Learned estimates of DFT results (not first-principles results)

Calculations on Pt5PbBi (I4/mmm) with ML-DFT (r2SCAN) yield an interband part of Im ε(ω) at a photon energy of 3 eV of 14.9.